Estimated by a model fitted to DFT

zircon, ZrSiO4, Ga_Si substitution paired with lanthanum in place of one zirconium atom by estimated HSE06 -> complex binding energy with E_F at the valence band's top 0.11 eV